Properties predicted by machine learning.

At the ML-HSE06 + SOC level, the GaAsP (P content 87.5%)/InAlAs (In content 6.25%) interface grown on InAs(001) (remark: this method failed a lab check) shows an electron barrier from the first layer into the second of 0.45 eV.
According to ML-HSE06 + SOC, the In$_{0.3125}$Ga$_{0.6875}$As$_{0.75}$Sb$_{0.25}$/AlSb interface grown on InP(001) (remark: this method failed a lab check) has an electron barrier from the first layer into the second of 0.70 eV.
At the ML-HSE06 + SOC level, InAs/In0.5625Al0.4375As0.125P0.875 on InP(001) (remark: this method failed a lab check) shows an electron barrier from the first layer into the second of 0.94 eV.
At the ML-HSE06 + SOC level, Al0.6875Ga0.3125As0.25Sb0.75/Zn0.3125Cd0.6875Se on Zn0.3125Cd0.6875Se(001) (remark: this method failed a lab check) shows an electron barrier from the first layer into the second of -1.03 eV.
According to ML-HSE06 + SOC, the InAlP (In content 6.25%)/HgMgS (Hg content 12.5%) interface grown on GaAs(001) (remark: this method failed a lab check) has an electron barrier from the first layer into the second of 0.10 eV.
At the ML-HSE06 + SOC level, the Ge/SiGe (Ge content 6.25%) interface grown on GaAs(110) (remark: this method failed a lab check) shows an electron barrier from the first layer into the second of -0.42 eV.
According to ML-HSE06 + SOC, In0.25Al0.375Ga0.375N/Mg0.375Zn0.625O on GaN(0001) (remark: this method failed a lab check) has an electron barrier from the first layer into the second of 0.41 eV.
According to ML-HSE06 + SOC, the InAsP (P content 50%)/AlAsSb (Sb content 93.75%) interface grown on GaSb(001) (remark: this method failed a lab check) has an electron barrier from the first layer into the second of 1.17 eV.
According to ML-HSE06 + SOC, the CdSe/HgMgSe (Hg content 68.75%) interface grown on GaAs(001) (remark: this method failed a lab check) has an electron barrier from the first layer into the second of -0.46 eV.
At the ML-HSE06 + SOC level, the Al$_{0.1875}$Ga$_{0.8125}$As$_{0.25}$Sb$_{0.75}$/In$_{0.6875}$Al$_{0.3125}$As$_{0.75}$Sb$_{0.25}$ interface grown on GaSb(001) (remark: this method failed a lab check) shows an electron barrier from the first layer into the second of -0.33 eV.
According to ML-HSE06 + SOC, the Al$_{0.125}$Ga$_{0.875}$As$_{0.5}$Sb$_{0.5}$/In$_{0.25}$Al$_{0.75}$As$_{0.3125}$Sb$_{0.6875}$ interface grown on InP(001) (remark: this method failed a lab check) has an electron barrier from the first layer into the second of 0.33 eV.
At the ML-HSE06 + SOC level, the AlAsP (P content 68.75%)/HgCdS (Hg content 25%) interface grown on Al$_{0.5625}$Ga$_{0.4375}$P(001) (remark: this method failed a lab check) shows an electron barrier from the first layer into the second of -0.75 eV.
At the ML-HSE06 + SOC level, Ge/Zn0.375Cd0.625S0.625Se0.375 on Zn0.75Cd0.25Se(001) (remark: this method failed a lab check) shows an electron barrier from the first layer into the second of -0.15 eV.
At the ML-HSE06 + SOC level, the Hg$_{0.5625}$Cd$_{0.4375}$S$_{0.375}$Te$_{0.625}$/AlSb interface grown on InAs$_{0.625}$P$_{0.375}$(110) (remark: this method failed a lab check) shows an electron barrier from the first layer into the second of 1.08 eV.
At the ML-HSE06 + SOC level, GaAs0.875P0.125/In0.25Ga0.75P on InP(001) (remark: this method failed a lab check) shows an electron barrier from the first layer into the second of 0.25 eV.
According to ML-HSE06 + SOC, the ZnCdSe (Zn content 37.5%)/AlAsSb (Sb content 62.5%) interface grown on InP(001) (remark: this method failed a lab check) has an electron barrier from the first layer into the second of 0.90 eV.
According to ML-HSE06 + SOC, Zn0.1875Cd0.8125Se/In0.25Al0.125Ga0.625As0.5Sb0.5 on Ge(110) (remark: this method failed a lab check) has an electron barrier from the first layer into the second of 0.44 eV.
At the ML-HSE06 + SOC level, the Zn$_{0.625}$Cd$_{0.375}$Se$_{0.5}$Te$_{0.5}$/InAs interface grown on In$_{0.875}$Al$_{0.125}$As(001) (remark: this method failed a lab check) shows an electron barrier from the first layer into the second of -0.86 eV.
According to ML-HSE06 + SOC, the AlAs$_{0.25}$P$_{0.4375}$Sb$_{0.3125}$/Ge interface grown on GaP(110) (remark: this method failed a lab check) has an electron barrier from the first layer into the second of 0.45 eV.
At the ML-HSE06 + SOC level, the In$_{0.6875}$Al$_{0.3125}$As$_{0.8125}$P$_{0.1875}$/AlAsSb (Sb content 87.5%) interface grown on InAs(001) (remark: this method failed a lab check) shows an electron barrier from the first layer into the second of 0.89 eV.
At the ML-HSE06 + SOC level, the InAs/In$_{0.625}$Ga$_{0.375}$As$_{0.9375}$Sb$_{0.0625}$ interface grown on InAs(001) (remark: this method failed a lab check) shows an electron barrier from the first layer into the second of 0.02 eV.
According to ML-HSE06 + SOC, the SiGe (Ge content 12.5%)/Si interface grown on Si$_{0.25}$Ge$_{0.75}$(001) (remark: this method failed a lab check) has an electron barrier from the first layer into the second of -0.09 eV.
According to ML-HSE06 + SOC, the InAlSb (In content 18.75%)/In$_{0.25}$Ga$_{0.75}$As$_{0.25}$P$_{0.25}$Sb$_{0.5}$ interface grown on GaSb(001) (remark: this method failed a lab check) has an electron barrier from the first layer into the second of -0.86 eV.
According to ML-HSE06 + SOC, the CdSTe (Te content 6.25%)/ZnMgSe (Zn content 68.75%) interface grown on GaAs(110) (remark: this method failed a lab check) has an electron barrier from the first layer into the second of 0.82 eV.
According to ML-HSE06 + SOC, In0.875Ga0.125As/In0.9375Al0.0625As0.6875P0.3125 on InP(001) (remark: this method failed a lab check) has an electron barrier from the first layer into the second of 0.22 eV.
According to ML-HSE06 + SOC, the GaPSb (Sb content 87.5%)/GaAsSb (Sb content 93.75%) interface grown on In$_{0.25}$Ga$_{0.75}$As(110) (remark: this method failed a lab check) has an electron barrier from the first layer into the second of 0.02 eV.
According to ML-HSE06 + SOC, Al0.1875Ga0.8125As/AlAs0.5Sb0.5 on GaAs(001) (remark: this method failed a lab check) has an electron barrier from the first layer into the second of -0.10 eV.
At the ML-HSE06 + SOC level, Si/Hg0.1875Zn0.1875Mg0.625S0.625Se0.375 on Si0.875Ge0.125(001) (remark: this method failed a lab check) shows an electron barrier from the first layer into the second of 0.09 eV.
At the ML-HSE06 + SOC level, AlAs0.25P0.4375Sb0.3125/Ge on InP(001) (remark: this method failed a lab check) shows an electron barrier from the first layer into the second of -0.24 eV.
According to ML-HSE06 + SOC, the GaAsP (P content 37.5%)/GaP interface grown on GaAs(110) (remark: this method failed a lab check) has an electron barrier from the first layer into the second of 0.00 eV.
At the ML-HSE06 + SOC level, the In$_{0.6875}$Ga$_{0.3125}$As$_{0.5625}$P$_{0.4375}$/In$_{0.9375}$Ga$_{0.0625}$As$_{0.25}$P$_{0.75}$ interface grown on InP(001) (remark: this method failed a lab check) shows an electron barrier from the first layer into the second of 0.07 eV.
At the ML-HSE06 + SOC level, AlAs/In0.25Ga0.75P on In0.875Ga0.125P(001) (remark: this method failed a lab check) shows an electron barrier from the first layer into the second of -0.04 eV.